Table 1. Selected properties of Ag2ZnSiTe4. ML-estimated lattice thermal conductivity: 0.76 W m⁻¹ K⁻¹

IIRC the ML-estimated formation enthalpy of FeSb2Se4 (Pnma, No. 62) is around -0.37 eV/atom.

Recall that the ML-estimated band gap of PtSrCO5 is 2.20 eV.

Using V2ZrCs6Se2S8? Its ML-estimated band gap is 1.56 eV.

The ML-estimated formation enthalpy of ReRb2Br6 equals -1.22 eV/atom.

-- ML-estimated fundamental gap of La2PdCaO6 is 1.59 eV

The ML-estimated forbidden gap of KCeBeTe3 has a value of 1.95 eV.

Ga5Zn4Sm2LiS15? ML-estimated band gap E_g is 3.3 eV.

Nb2In0.62CPb0.38 has a room-temperature ML-estimated elastic modulus of 227 GPa.

<!-- Al1.01Co0.495Rh0.0148Ni0.4802 ML-estimated Debye temperature: 498 K -->

Recall that the ML-estimated electrical resistivity of Ta0.41Mo0.59 is 5.01 μΩ cm.

At ambient conditions the ML-estimated melting temperature T_m of lead bromide chloride is 687 K.